Rough figures, taken from calculations and perturbed at random.

Based on approximate r²SCAN with hybrid band edges, the Ec(Y0.8Si0.2O1.37N0.15) - Ec(GaN) for amorphous Y0.8Si0.2O1.37N0.15 on GaN (remark: a learned potential made the glass; this method failed a lab check: barrier for electrons) is estimated at 2.01 eV.
Note on a film of InTe(111) [Fm-3m] on CaAl4O7(110) [C2/c] (remark: this method failed a lab check: a barrier's change between two metals on one substrate): barrier height ΦBn with approximate r²SCAN+rVV10 with HSE06 band edges is about 2.3 eV.
The Ec(Hf0.8Si0.2O1.45N0.36) - Ec(4H-SiC) that approximate r²SCAN with hybrid band edges assigns to a-Hf0.8Si0.2O1.45N0.36 deposited on 4H-SiC (remark: a learned potential made the glass; this method failed a lab check: barrier for electrons) is 0.69 eV.
For monolayer MoSSe (Se side down) on Al(111) (remark: this method failed a lab check: a barrier's change between two contacts, against spectra), we find the approximate r²SCAN+rVV10 with HSE06 band edges barrier height ΦBn to be 1.31 eV.
The barrier height ΦBn that approximate r²SCAN+rVV10 with HSE06 band edges assigns to the LiTaO3(11−20) (lithium niobate structure)/Rh(111) interface is 1.7 eV.
Estimated barrier height ΦBn for a TaNi3/β-Ga2O3(100) Schottky junction (remark: this method failed its lab check) (approximate r²SCAN with HSE06 band edges): 0.5 eV.
For a HfGa3/ZnO(0001) Schottky junction (remark: this method failed its lab check), the approximate r²SCAN with HSE06 band edges barrier height ΦBn is about -1.40 eV.
The table lists the approximate r²SCAN with HSE06 band edges barrier height ΦBn for ScGa2 on ZnSe(001) (remark: this method failed its lab check) as 1.3 eV.
Density functional theory with approximate r²SCAN with HSE06 band edges puts the barrier height ΦBn for a Ca5Au3/CdS(10-10) Schottky junction (remark: this method failed its lab check) at about -0.71 eV.
The approximate r²SCAN with hybrid band edges number for the Ec(Ga0.7Al0.3O1.09N0.27) - Ec(GaN) of a-Ga0.7Al0.3O1.09N0.27 deposited on GaN (remark: a learned potential made the glass; this method failed a lab check: barrier for electrons) is about 0.5 eV.
Going by approximate r²SCAN+rVV10 with HSE06 band edges, the barrier height ΦBn for a film of TiAl3(101) [I4/mmm] on MnTe(0001) [P63/mmc] (remark: this method failed a lab check: a barrier's change between two metals on one substrate) should be 1.16 eV.
Checked the approximate r²SCAN+rVV10 with HSE06 band edges barrier height ΦBn for a film of TmTl(100) [Pm-3m] on ZnAl2O4(100) [Fd-3m] (remark: this method failed a lab check: a barrier's change between two metals on one substrate; 4f levels left out) and got about 1.78 eV.
We consider a Ba/AlP(001) Schottky junction (remark: this method failed a lab check: a barrier's change between two contacts on one III–V crystal; this method failed a lab check: a barrier's change between two nitrides or other such compounds on Si or Ge), for which the approximate r²SCAN with HSE06 band edges barrier height ΦBn is about 0.57 eV.
The value we adopt for the approximate r²SCAN+rVV10 with HSE06 band edges barrier height ΦBn of 1L-GaSe contacted by TiSe2 (remark: this method failed a lab check: a barrier's change between two contacts, against spectra) is about 2.2 eV.
The table lists the approximate r²SCAN with HSE06 band edges barrier height ΦBn for Ga on Si(111) as about 0.18 eV.
Question: For a film of NbB(001) [Cmcm] on ZnSnO3(11-20) [R3c] (remark: this method failed a lab check: a barrier's change between two metals on one substrate), what is the barrier height ΦBn in approximate r²SCAN+rVV10 with HSE06 band edges? Answer: about 0.0 eV.
The entry for a film of Mo2N(001) [I41/amd] on NbFeSb(100) [F-43m] (remark: this method failed a lab check: a barrier's change between two metals on one substrate) records the approximate r²SCAN+rVV10 with HSE06 band edges barrier height ΦBn as 0.70 eV.
